* NiAu5Zn4 [P4/mmm, No. 123]: ML-DFT (r2SCAN) incompressibility 144 GPa
* KCu2SiS4 [Pbcm, No. 57]: ML-DFT (r2SCAN) incompressibility 32.7 GPa
* In4GaSn [C2/m, No. 12]: ML-DFT (r2SCAN) incompressibility 40.5 GPa
* Ba4BiTaO [Cmc21, No. 36]: ML-r2SCAN+rVV10 incompressibility 24.2 GPa
* GaSb3(PO4)6 [R3, No. 146]: ML-DFT (r2SCAN) incompressibility 76 GPa
* LiNiTiO4 [Imma, No. 74]: ML-r2SCAN+U incompressibility 138 GPa
* K2NaGaBi2 [Ibam, No. 72]: ML-r2SCAN+rVV10 incompressibility 18.6 GPa
* Ir3Pt5B [Pmc21, No. 26]: ML-DFT (r2SCAN) incompressibility 278 GPa